Surrogate-model predictions

surrogate r²SCAN+rVV10 predicts that the orthorhombic SrGa2Te4(110)/hexagonal WSe2(0001) interface has a work of separation of 0.21 J/m².
surrogate r²SCAN+rVV10 gives the cubic BaMoO3(100)/orthorhombic YCuS2(100) interface (remark: this method failed a lab check: work of separation) a work of separation of 1.12 J/m².
surrogate r²SCAN+rVV10 gives the tetragonal CuAu(110)/cubic Ir2P(100) interface a work of separation of 3.54 J/m².
surrogate r²SCAN+rVV10 gives Fd-3m TiW(110) [bcc (110)] on Cmcm LaRh(111) a work of separation of 3.13 J/m².
surrogate r²SCAN+rVV10 gives the MoC(10−10)/CuAu(101) interface (remark: this method has passed no lab check, and failed one on pairs that react) a work of separation of 2.95 J/m².
surrogate r²SCAN+rVV10 predicts that the cubic Ni3Si(110)/cubic Fe3Al(110) interface has a work of separation of 4.6 J/m².
surrogate r²SCAN+rVV10 gives the tetragonal AlInAs2(001) [zincblende (100)]/tetragonal SrBr2(001) interface a work of separation of 0.34 J/m².
surrogate r²SCAN+rVV10 predicts that the hexagonal Cd(10-10)/hexagonal Ti(0001) interface has a work of separation of 2.75 J/m².
surrogate r²SCAN+rVV10 gives the hexagonal NbAu2(11-20)/tetragonal WSi2(101) interface a work of separation of 3.51 J/m².
surrogate r²SCAN+rVV10 gives the cubic GaSb(110)/monoclinic ZrS3(001) interface a work of separation of 0.33 J/m².
surrogate r²SCAN+rVV10 gives the tetragonal Pt2Si(100)/tetragonal TaO2(100) interface a work of separation of 1.09 J/m².
surrogate r²SCAN+rVV10 gives the hexagonal WC(10-10)/hexagonal BaAg5(10-10) interface a work of separation of 2.22 J/m².
surrogate r²SCAN+rVV10 predicts that the cubic Ir(100)/orthorhombic MoO3(100) interface (remark: this method failed a lab check: work of separation) has a work of separation of 1.29 J/m².
surrogate r²SCAN+rVV10 predicts that the cubic NdCd(100)/cubic Co2MnSi(110) interface has a work of separation of 3.15 J/m².
surrogate r²SCAN+rVV10 gives the cubic Mo3Si(111)/tetragonal Nb4O5(201) interface a work of separation of 3 J/m².
surrogate r²SCAN+rVV10 gives the cubic PtSn2(110)/cubic Ni(111) interface a work of separation of 2.81 J/m².
surrogate r²SCAN+rVV10 gives the Ti-ended TiB2(0001)/Cu3Au(111) interface (remark: this method has passed no lab check, and failed one on pairs that react) a work of separation of 4.24 J/m².
surrogate r²SCAN+rVV10 gives Pm-3m HoHg(100) on I4/mcm Zr2Ni(101) a work of separation of 2.97 J/m².
surrogate r²SCAN+rVV10 gives the cubic Mo(111)/tetragonal W2B(101) interface a work of separation of 5.44 J/m².
surrogate r²SCAN+rVV10 gives the cubic NiMnSb(111)/monoclinic CuAl(001) interface a work of separation of 2.9 J/m².
surrogate r²SCAN+rVV10 predicts that the HfSiO4(100)/Re(0001) interface (remark: this method failed a lab check: a work of adhesion's change between two substrates) has a work of separation of 0.95 J/m².
surrogate r²SCAN+rVV10 gives the hexagonal HfB2(0001)/orthorhombic LaGaO3(001) interface (remark: this method failed a lab check: work of separation) a work of separation of 3.62 J/m².
surrogate r²SCAN+rVV10 predicts that P63mc AlN(11-20) on Pna21 CdP2(010) has a work of separation of 0.73 J/m².
surrogate r²SCAN+rVV10 predicts that the HfSi(210)/Zn(0001) interface (remark: this method has passed no lab check, and failed one on pairs that react) has a work of separation of 1.88 J/m².
surrogate r²SCAN+rVV10 predicts that Im-3m Li(100) on Pm-3m BaZrO3(110) (remark: this method failed a lab check: work of separation) has a work of separation of 0.99 J/m².
surrogate r²SCAN+rVV10 gives the cubic NbIr3(100)/cubic ScN(100) interface (remark: this method failed a lab check: work of separation) a work of separation of 2.74 J/m².
surrogate r²SCAN+rVV10 gives Pnma Ni2Ge(001) on R-3 ZnSnF6(01-12) (remark: this method failed a lab check: work of separation) a work of separation of 0.72 J/m².
surrogate r²SCAN+rVV10 predicts that the cubic PrH2(111)/tetragonal NbTe4(100) interface has a work of separation of 1.25 J/m².
surrogate r²SCAN+rVV10 gives the Al-ended Ti2AlC(0001)/Ir(001) interface (remark: this method has passed no lab check, and failed one on pairs that react) a work of separation of 5.83 J/m².
surrogate r²SCAN+rVV10 gives Fm-3m GeTe(110) on Pnma PrScO3(001) a work of separation of 0.96 J/m².
surrogate r²SCAN+rVV10 predicts that the orthorhombic BaAu2P4(001)/trigonal Cs2PtC2(10-10) interface has a work of separation of 0.49 J/m².
surrogate r²SCAN+rVV10 gives the cubic MgAu(100)/TiSi2(010) [Cmcm] interface a work of separation of 2.4 J/m².